Approximate values from a learned model:

Calculations on Ge8Ru13Au8 [P2_1/m] with ML-r²SCAN yield an abs((N_↑ − N_↓)/(N_↑ + N_↓)) at EF of 1.6 %. With ML-r²SCAN, we obtain for Y2CuAg3 [P4mm] an abs((N_↑ − N_↓)/(N_↑ + N_↓)) at EF of 4.2 %. With ML-r²SCAN, we obtain for ScCu4In [F-43m] an abs((N_↑ − N_↓)/(N_↑ + N_↓)) at EF of 4.3 %. With ML-r²SCAN+rVV10, we obtain for AuIrY [P-62m] an abs((N_↑ − N_↓)/(N_↑ + N_↓)) at EF of 3.3 %. With ML-r²SCAN, we obtain for NiSc2N2 [Cmm2] an abs((N_↑ − N_↓)/(N_↑ + N_↓)) at EF of 3.5 %. With ML-r²SCAN, we obtain for AgNi7Pt24 [Pm-3m] an abs((N_↑ − N_↓)/(N_↑ + N_↓)) at EF of 17.4 %. With ML-r²SCAN, we obtain for RhNiCo2Mn2Ge2 [R3m] an abs((N_↑ − N_↓)/(N_↑ + N_↓)) at EF of 76.0 %. With ML-r²SCAN, we obtain for Ca3CuNi16GePTeSe [I4mm] an abs((N_↑ − N_↓)/(N_↑ + N_↓)) at EF of 11.8 %.